{"formula": "CaLaNi4As4", "sg": "P4/mmm", "xc": "ML-r²SCAN", "lowest energy among non-FM spin configurations, referenced to FM [meV per magnetic atom]": 0}
{"formula": "Sc-Ba-Pt-Zn compound ScBaPt₂Zn₂", "sg": "P3̄m1", "xc": "ML-r²SCAN", "width of the hyperbolic region [eV]": 0.000}
{"formula": "ordered Zr₃CTe₁.₅Se₀.₅", "sg": "C2/m", "xc": "ML-r²SCAN", "perceptual lightness L*": 70.7}
{"formula": "Hf₃ZnC₂Bi", "sg": "R3m", "xc": "ML-r²SCAN", "volume [Å³ per atom]": 16.9}
{"formula": "Sr₂CoTeO₆", "sg": "C222", "xc": "ML-r2SCAN+U", "Curie-Weiss temperature θ_CW [K]": -84}
{"formula": "MgZr₂Ti₄NbO₇", "sg": "I4/mmm", "xc": "ML-r2SCAN+rVV10", "imaginary part of the interband dielectric function at 2 eV": 12.8}
{"formula": "HfO₂(001) (baddeleyite type) with a TiN(001) overlayer", "xc": "ML-r2SCAN+rVV10", "remark": "this method failed a lab check", "wetting angle [°]": 106}
{"formula": "Y-Mg-Ga compound YMgGa₄", "sg": "Immm", "xc": "ML-r²SCAN", "imaginary part of the interband dielectric function at 1.5 eV": 34.8}
{"formula": "Ag₂CuSO₄", "sg": "P1", "xc": "ML-r²SCAN", "Θ_D from the first moment of the phonon DOS [K]": 668}
{"formula": "Sr-Mg-Pt-La compound Sr₂MgPt₄La₃", "sg": "P4̄m2", "xc": "ML-r²SCAN", "imaginary part of the interband dielectric function at 0.5 eV": 65}
{"formula": "Sr5V3InIrO15", "sg": "Cc", "case": "at 300 K", "xc": "ML-r²SCAN", "lattice contribution to the thermal diffusivity [mm²/s]": 0.56}
{"formula": "SiNF", "sg": "Pmn2₁", "xc": "ML-HSE", "electronic contribution to the polarizability [Å³ per formula unit]": 3.01}
{"formula": "neodymium cobalt oxide (NdCoO₃)", "sg": "Pnma", "xc": "ML-HSE", "birefringence": 0.040}
{"formula": "Zr(IO3)4", "sg": "P4/n", "xc": "ML-r2SCAN+rVV10", "atomization energy per atom [eV atom⁻¹]": 3.69}
{"formula": "Rb₂TiO(P₂O₇)", "sg": "P2₁2₁2₁", "xc": "ML-r2SCAN shifted to the HSE06 gap", "direct optical absorption onset E_onset at 10 μm⁻¹ [eV]": 5.61}
{"formula": "Y-Fe-Pt compound Y₄FePt", "sg": "C2/c", "xc": "ML-r²SCAN", "optical absorption per unit volume of a small spherical particle in water between 700 and 1350 nm [μm²/μm³]": 6.23}
{"formula": "RbH3Cl4", "sg": "I-42m", "xc": "ML-r²SCAN", "r2SCAN band gap without spin-orbit coupling [eV]": 6.36}
{"formula": "Ba3Mn2O7", "sg": "Cmcm", "xc": "ML-r2SCAN+U shifted to the HSE06 gap", "birefringence Δn at long wavelengths": 0.079}
{"formula": "barium nickel vanadium oxide (Ba₃NiV₂O₉)", "sg": "P6₃mc", "xc": "ML-r2SCAN+U", "largest spin magnetic moment in an atom-centered sphere [Bohr magnetons]": 1.70}
{"formula": "Ta2O5", "sg": "P41212", "xc": "ML-r²SCAN", "highest longitudinal-optic (LO) polar mode frequency [1/cm]": 975}
{"formula": "strontium silver ruthenium oxide (Sr₂AgRuO₆)", "sg": "R3", "xc": "ML-r²SCAN", "sound velocity v_T (shear mode) [km/s]": 2.32}
{"formula": "CTa(PO₄)₃", "sg": "R3c", "xc": "ML-r2SCAN shifted to the HSE06 gap", "c-axis refractive index at 589 nm": 1.69}
{"formula": "Mn-Sn-Ir-Pt compound Mn₄Sn₄Ir₃Pt₃", "sg": "P2₁/m", "xc": "ML-r²SCAN", "imaginary part of the interband dielectric function at 1 eV": 31.4}
{"formula": "MnIn₂SnGe₂Pb₂O₁₂", "sg": "P1̄", "xc": "ML-r2SCAN shifted to the HSE06 gap", "Abbe's number": 24.6}
{"formula": "Y-Fe-Sc compound Y₂Fe₁₅Sc₂", "sg": "R3̄m", "xc": "ML-r²SCAN", "transport spin polarisation [%]": 63}
{"formula": "actinium fluoride (AcF₃)", "sg": "P6₃/m", "case": "interstitial fluorine (Fᵢ)", "xc": "ML-HSE", "remark": "further charges may be stable", "charge-state transition level (-1/0) under the CBM [eV]": 6.51}
{"formula": "calcium magnesium arsenide (CaMg₂As₂)", "sg": "Pnma", "case": "lithium-on-calcium substitution (LiCa), in the growth regime where the defect forms most readily", "xc": "ML-r2SCAN with HSE06 band edges", "remark": "further charges may be stable", "energy of formation for net charge 0 with the electron chemical potential at the VBM [eV]": 1.03}
{"formula": "TlPSeS₃", "sg": "P1", "xc": "ML-r2SCAN+rVV10 and r2SCAN", "hole Fröhlich coupling constant": 2.05}
{"formula": "Sr-Ag-Au compound SrAg₂Au", "sg": "Pmmn", "xc": "ML-r²SCAN", "optical absorption per unit volume of a small spherical particle in water between 400 and 700 nm [μm²/μm³]": 36.1}
{"formula": "potassium beryllium hydride (KBeH₂)", "sg": "Pnma", "xc": "ML-r²SCAN", "strongest IR peak position [1/cm]": 1368}
{"formula": "EuCr4B4", "sg": "P42/n", "xc": "ML-r²SCAN", "Poisson's ratio": 0.182}
{"formula": "magnesium manganese telluride (Mg₃MnTe₄)", "sg": "I4̄2m", "xc": "ML-r²SCAN", "r2SCAN band gap without spin-orbit coupling [eV]": 2.76}